Predictions of a model fitted to DFT for possibly hypothetical materials (not calculations):

Within ML-DFT-r2SCAN, ordered Sr1.5Ca0.5Cu (space group C2/m) is found to have a compression modulus of 17 GPa.